Rough figures, taken from calculations and perturbed at random.

The entry for a nearest-neighbor Ge$_{\mathrm{Si}}$–O$_{\mathrm{N}}$ pair in beta-trisilicon tetranitride records the approximate DFT (r2SCAN) lowest energy found relative to the nearest-neighbour configuration for defects 3.38 Å apart in charge state +1 as 0.04 eV.
In this work, the metastable (-2/-1) double acceptor level below the conduction band for La on Hf's site next to Mg on Hf's site in HfO2 (Pca21) at the approximate hybrid DFT (HSE06) level is 3.9 eV.
Approximate hybrid DFT (HSE06) E$_{m}$ (3D) for Sn migration by the interstitial mechanism in BAs (F-43m, zinc-blende, charge 0): about 3.2 eV.
We consider N on O's site next to N on O's site in beta-Ga2O3 (C2/m), for which the approximate DFT (r2SCAN) pair binding energy (positive = bound) for (N$_{\mathrm{O}}$-N$_{\mathrm{O}}$) (q = -2) from N$_{\mathrm{O}}$ (q = -1) + N$_{\mathrm{O}}$ (q = -1) is -0.14 eV.
Density functional theory with approximate r2SCAN with HSE06 band edges puts the Schottky barrier Φ$_{n}$ for a RhSi/AlAs (001) Schottky contact (remark: this method failed a lab check: a barrier's change between two contacts on one III–V crystal; this method failed a lab check: a barrier's change between two nitrides or other such compounds on Si or Ge) at 0.9 eV.
When a nearest-neighbor Mo$_{\mathrm{In}}$–Sn$_{\mathrm{In}}$ pair in bixbyite diindium trioxide is treated with approximate hybrid DFT (HSE06), the pair binding energy (positive = bound) for neutral pair from neutral constituents is -0.41 eV.
Result for a nearest-neighbor Si$_{\mathrm{Ge}}$–H$_{\mathrm{i}}$ pair in rutile germanium(IV) oxide (P4$_{2}$/mnm), approximate hybrid DFT (HSE06) level, pair binding energy (positive = bound) for neutral pair from neutral constituents: about 0.06 eV.
Estimated conduction band discontinuity ΔE$_{c}$ (positive if higher in PbBi$_{2}$Te$_{4}$) for 1L-PbBi$_{2}$Te$_{4}$/1L-MoTe$_{2}$ (remark: unreliable, as it has next to no gap) (approximate r2SCAN+rVV10 with HSE06 band edges): about -1.52 eV.
For the Schottky barrier Φ$_{p}$ for a hexagonal TaB$_{2}$ (0001)/orthorhombic BiVO$_{4}$ (010) Schottky contact (remark: this method failed a lab check: a barrier's change between two metals on one substrate), the approximate r2SCAN+rVV10 with HSE06 band edges value is 3.05 eV.
Estimated metastable (0/+1) donor level above the valence band for a nearest-neighbor Ga$_{\mathrm{Al}}$–H$_{\mathrm{i}}$ pair in theta-aluminum(III) oxide (C2/m) (approximate DFT (r2SCAN)): about 4.45 eV.
This section concerns Hf on Si's site next to Zr on Si's site in alpha-quartz SiO2 (P3221), whose pair binding energy (positive = bound) for (Hf$_{\mathrm{Si}}$-Zr$_{\mathrm{Si}}$) (q = -1) from Hf$_{\mathrm{Si}}$ (q = 0) + Zr$_{\mathrm{Si}}$ (q = -1) in approximate hybrid DFT (HSE06) is 0.20 eV.
Note on a nearest-neighbor As$_{\mathrm{C}}$–V$_{\mathrm{C}}$ pair in C (carbon) (Fd$\bar{3}$m): (0/+1) donor level above the valence band with approximate hybrid DFT (HSE06) is about 0.58 eV.
This section concerns B replacing Ga or In at the interface of In$_{0.25}$Ga$_{0.75}$As grown on GaAs(001) (sheet concentration of 1.56×10¹⁴ atoms/cm²), whose energy of segregation to the interface from within In$_{0.25}$Ga$_{0.75}$As in approximate DFT (r2SCAN) is about 0.03 eV.
The short answer is that the approximate DFT (r2SCAN) ΔE (main interface site → interstitial site in bulk GaAs) for Cl as an interstitial at the interface of Al0.5Ga0.5As on GaAs(001) (1.56×10¹⁴ per cm²) is about 0.3 eV.
